Machine-learned estimates follow: all values approximate what the named method would give, and none is a calculation or measurement. Some random noise has been added.

The table lists the ML-HSE06 stepwise interstitial binding energy for the defect in diamond cubic silicon made by adding one Cl atom in an interstitial position to a cluster of two In substituted next to a vacancy (remark: all defects neutral) as about 3.51 eV.
The value we adopt for the ML-HSE06 binding energy (positive if bound) for neutral defects of the (Li_Si + Be_Si) complex in zinc-blende Si₀.₅Ge₀.₅ (chemically ordered alloy) is 0.8 eV.
At the ML-HSE06 level, the binding energy (positive if they attract) (between neutral defects) for a pair made of a Ta interstitial defect and Si-site W in zinc-blende Si0.5Ge0.5 (F-43m, no. 216, ordered alloy) is 2.3 eV.
With exchange and correlation described by ML-HSE06, the interstitial binding energy (relative to the existing neutral cluster and a distant neutral interstitial, positive if bound) for a dopant-vacancy complex of composition Al2V in elemental silicon after capturing the Mo_i defect is 2.67 eV.
